Neural-network predictions for known or invented materials:

formula & symmetry & theory & effective mass of electrons [m_e] \\
\hline
monoclinic Cl3FH4Na8O4 & P21/m & ML-DFT-r2SCAN & 0.50 \\
monoclinic CaLa2Se4 & P2/m & ML-r2SCAN+rVV10 & 0.51 \\
rhombohedral CsLaSe2 & R-3m & ML-r2SCAN+rVV10 & 0.57 \\
triclinic AsO24Sn7Sr8 & P1 & ML-DFT-r2SCAN & 0.66 \\
orthorhombic BeGeLi2S4 & C2221 & ML-DFT-r2SCAN & 0.79 \\
triclinic Ag5F12Hf2 & P1 & ML-r2SCAN+U & 2.10 \\
BeSnSb2 & I-42d & ML-r2SCAN+rVV10 & 0.28 \\
ZnSO4·H2O & C2/c & ML-DFT-r2SCAN & 0.50 \\
Fr3NaSn2Br14 & P-42m & ML-r2SCAN+rVV10 & 0.81 \\
monoclinic K2MgO6Se2 & C2 & ML-DFT-r2SCAN & 2.52 \\
monoclinic AgCsI3Na & P21/m & ML-r2SCAN+rVV10 & 0.38 \\
K2Mn(C4O2S2)2·2H2O & P21/c & ML-r2SCAN+rVV10 & 8.8 \\